Values estimated by a neural network for possibly hypothetical materials (not simulated directly):

Formula & Space group & System & Theory & Remark & Result \\
\hline
orthorhombic La$_{30}$Be$_{10}$Zn$_{15}$Bi$_{2}$Sb$_{3}$ & No. 71 & - & ML-r2SCAN & - & E$_{form}$ -0.4 eV atom⁻¹ \\
HfCo3B2 & P6/mmm & (10-12) surface & ML-r2SCAN & - & vacuum work function 4.5 eV \\
film of Ti$_{2}$AlC on AlSb(110) & - & - & ML-r2SCAN & - & energy per unit interface area 0.7 J m-2 \\
tetragonal AgGaS$_{2}$ & No. 135 & - & ML-r2SCAN and PBEsol & - & static k value 10 \\
beta-C$_{2}$H$_{2}$O$_{4}$ & - & (100) surface plane & ML-r2SCAN & - & ionization potential (IP) 7.3 eV \\
CoIr on HfSiO$_{4}$ & - & - & ML-r2SCAN & a learned potential made the glass; this method failed a lab check & effective gate work function φ$_{m}$,eff 5.0 eV \\
triclinic Se$_{4}$H$_{3}$Cl$_{4}$O$_{4}$Rb & No. 2 & - & ML-r2SCAN and r2SCAN+rVV10 & - & static k value 7 \\
film of BeAu on AlGaN$_{2}$(0001) & - & - & ML-r2SCAN with HSE06 band edges & this method failed a lab check & barrier height Φ$_{Bn}$ 1.3 eV \\
tetragonal OsV$_{2}$O$_{6}$ & No. 113 & V/Os site exchange, charge: 0 & ML-r2SCAN & - & total energy change on exchanging the positions of two nearby atoms 0.0 eV \\
monolayer MoTe2 on Ta(111) & - & - & ML-r2SCAN+rVV10 & - & work of adhesion W$_{adh}$ for rigid separation 1.6 J m-2 \\
YCu2Si2 & I4/mmm & (001) surface & ML-r2SCAN & - & E$_{surf}$ 1.9 J m-2 \\
monoclinic C$_{34}$H$_{28}$CaN$_{2}$O$_{8}$P$_{2}$ & No. 5 & - & ML-HSE06 & - & estimated bandgap energy 3.9 eV \\